Machine-learning estimates:

- Ag2AsPSr2 in P-6m2: ML-r²SCAN and r²SCAN+rVV10 static dielectric constant 21.9
- SrAl2Te4 in P4/nbm: ML-r²SCAN and r²SCAN+rVV10 static dielectric constant 10.1
- Li2CoGeWO6 in C2/c: ML-PBEsol+U static dielectric constant 15.5
- Ca6O8Pd in Fm-3m: ML-r2SCAN meta-GGA static dielectric constant 10.8
- PSeYZn in R3m: ML-r2SCAN meta-GGA static dielectric constant 15.4
- GePd2S6 in C2/m: ML-r²SCAN and r²SCAN+rVV10 static dielectric constant 15.9
- FH2HoO2 in P21/m: ML-r²SCAN and r²SCAN+rVV10 static dielectric constant 9.4
- HfLaO2P in I212121: ML-r2SCAN meta-GGA static dielectric constant 30.4
- UFe7Co7Cl2O22 in Cc: ML-PBEsol+U static dielectric constant 17.0
- Ac2H2O13W3 in P21/c: ML-r2SCAN meta-GGA static dielectric constant 12.1
- Li2SSe3Sm2 in R-3m: ML-r2SCAN meta-GGA static dielectric constant 19.8
- NPSr3 in Amm2: ML-r²SCAN and r²SCAN+rVV10 static dielectric constant 24.4
- As4BeCdSi2 in I-4: ML-r²SCANh static dielectric constant 11.6
- BaIn4O7 in R-3: ML-r2SCAN meta-GGA static dielectric constant 14.9
- CoO7P2Sb in P1: ML-r²SCAN+U and HSE06 static dielectric constant 11.1
- BiInRa2Te5 in Cmc21: ML-r²SCAN and r²SCAN+rVV10 static dielectric constant 21.7
- Al3HO5 in Cc: ML-r2SCAN meta-GGA static dielectric constant 9.7
- O4PZr in Cm: ML-r²SCANh static dielectric constant 9.9
- HfHg7O19Sr10 in Pbca: ML-r2SCAN meta-GGA static dielectric constant 10.6
- Mg2Sb2Sr in R3m: ML-r²SCAN and r²SCAN+rVV10 static dielectric constant 13.5
- Hf4Mn3O16Ru in Pca21: ML-r2SCAN meta-GGA static dielectric constant 25.0
- Ca12CsFO26S2Si4 in R-3m: ML-r2SCAN meta-GGA static dielectric constant 9.2
- BaGeS4Se in Ama2: ML-r²SCAN+rVV10 static dielectric constant 9.1
- C12Na4NiSn in P4/mmm: ML-HSE06 hybrid DFT static dielectric constant 9.1
- O12P4SrZr in I-42d: ML-r2SCAN meta-GGA static dielectric constant 7.8
- CoGeInNbO5S in P-1: ML-r²SCAN and HSE06 static dielectric constant 19.3
- BaO4S in P21/c: ML-r2SCAN meta-GGA static dielectric constant 8.4
- Mg3S5Sr2 in R-3m: ML-HSEsol static dielectric constant 15.4
- BeSnSb2 in I-42d: ML-r²SCANh static dielectric constant 14.0
- Sr2As2O7·2H2O in P-1: ML-r2SCAN meta-GGA static dielectric constant 7.4
- AsLi2NbO6 in C2/c: ML-r²SCANh static dielectric constant 12.4
- SrSeF in C2/m: ML-r²SCAN and r²SCAN+rVV10 static dielectric constant 8.9